Properties predicted by machine learning for real and hypothetical materials (not first-principles results):

At the ML-r²SCAN level, the (010) surface plane of VMoC (space group P21/c) shows a surface energy of 2.97 J/m2.